Estimates for ideal, clean interfaces

CuAu(101) coating on Al-terminated 211 MAX-type Ti2AlC(0001); estimated r²SCAN+rVV10 (remark: this method has passed no lab check, and failed one on pairs that react); work of separation: 2.8 J/m²
Sn(100) coating on fluorite-type ThO2(111); estimated r²SCAN+rVV10 (remark: this method failed a lab check: a work of adhesion's change between two substrates); work of separation: 0.5 J/m²
TaGe2(10-11) [P6222]/Er(0001) [P63/mmc] junction; estimated r²SCAN+rVV10; work of separation: 3.2 J/m²
Pt(111) coating on MnP-type IrSi(011); estimated r²SCAN+rVV10 (remark: this method has passed no lab check, and failed one on pairs that react); work of separation: 3.6 J/m²
Nb5Si3(110) [I4/mcm]/GeTe(110) [Fm-3m] junction; estimated r²SCAN+rVV10 (remark: this method failed a lab check: work of separation); work of separation: 2.5 J/m²
CoSn(10-10) [P6/mmm]/Ba2ZnN2(001) [I4/mmm] junction; estimated r²SCAN+rVV10 (remark: this method failed a lab check: work of separation); work of separation: 1.6 J/m²
NbGa3(101) [I4/mmm]/Pd(111) [Fm-3m] junction; estimated r²SCAN+rVV10; work of separation: 4 J/m²
SrPd5(11-21) [P6/mmm]/HoRh(110) [Pm-3m] junction; estimated r²SCAN+rVV10; work of separation: 3 J/m²
Fe(110) coating on ZrO2(110) (polar orthorhombic hafnia type); estimated r²SCAN+rVV10 (remark: this method failed a lab check: a work of adhesion's change between two substrates); work of separation: 2.1 J/m²
In(101) [I4/mmm]/Mg(10-10) [P63/mmc] junction; estimated r²SCAN+rVV10; work of separation: 1.3 J/m²
HoHg(110) [Pm-3m]/TbMg(111) [Pm-3m] junction; estimated r²SCAN+rVV10; work of separation: 2.1 J/m²
YCu5(10-10) [P6/mmm]/MnTe(0001) [P63/mmc] junction; estimated r²SCAN+rVV10 (remark: this method failed a lab check: work of separation); work of separation: 1.5 J/m²
Cr5B3(101) [I4/mcm]/Ir(110) [Fm-3m] junction; estimated r²SCAN+rVV10; work of separation: 5.7 J/m²
WSi2(001) [I4/mmm]/HfRu(110) [Pm-3m] junction; estimated r²SCAN+rVV10; work of separation: 4.4 J/m²
Cs2Se3(110) [Cmc21]/CdS(10-10) [P63mc] junction; estimated r²SCAN+rVV10; work of separation: 0.5 J/m²
KPrS2(0001) [R-3m]/CaSO4(100) [Cmcm] junction; estimated r²SCAN+rVV10; work of separation: 0.4 J/m²
Ag2F(10-10) [P-3m1]/IrO2(101) [P42/mnm] junction; estimated r²SCAN+rVV10; work of separation: 1.4 J/m²
LaSb5O12(10-14) [R-3m]/ScAlO3(100) [Pnma] junction; estimated r²SCAN+rVV10; work of separation: 1.3 J/m²
Cu(110) [Fm-3m]/BaMgF4(010) [Cmc21] junction; estimated r²SCAN+rVV10 (remark: this method failed a lab check: work of separation); work of separation: 0.5 J/m²
Fm-3m NiO(100) on I4/mcm RbN3(112); estimated r²SCAN+rVV10; work of separation: 0.7 J/m²
P21/m ZrS3(001) on Fm-3m SnF3(100); estimated r²SCAN+rVV10; work of separation: 0.2 J/m²
Rh(111) [Fm-3m]/HoTe(100) [Fm-3m] junction; estimated r²SCAN+rVV10; work of separation: 2.8 J/m²
NbPd3(001) [I4/mmm]/PdCoO2(01-15) [R-3m] junction; estimated r²SCAN+rVV10; work of separation: 4 J/m²
FePt(100) [P4/mmm]/TaSb2(10-1) [C2/m] junction; estimated r²SCAN+rVV10; work of separation: 2.9 J/m²
4H SiC(10-10) on R-3 Ba2BiSbO6(0001); estimated r²SCAN+rVV10; work of separation: 2.1 J/m²
RuAl(110) [Pm-3m]/MgAg(110) [Pm-3m] junction; estimated r²SCAN+rVV10; work of separation: 2.9 J/m²
ZrRh3(110) [Pm-3m]/YSi2(10-11) [P6/mmm] junction; estimated r²SCAN+rVV10; work of separation: 4.4 J/m²
Sr3GaN3(10-11) [P63/m]/TiO2(100) [P42/mnm] junction; estimated r²SCAN+rVV10; work of separation: 1 J/m²
Ir2Si(010) [Pnma]/BaMoO4(001) [I41/a] junction; estimated r²SCAN+rVV10 (remark: this method failed a lab check: work of separation); work of separation: 0.8 J/m²
W(111) [Pm-3n]/TiGa3(101) [I4/mmm] junction; estimated r²SCAN+rVV10; work of separation: 4.7 J/m²
Cu3Au(100) [Pm-3m]/HfGe2(010) [Cmcm] junction; estimated r²SCAN+rVV10; work of separation: 3.5 J/m²
IrO2(101) [P42/mnm]/Zr2InN(0001) [P63/mmc] junction; estimated r²SCAN+rVV10; work of separation: 6.1 J/m²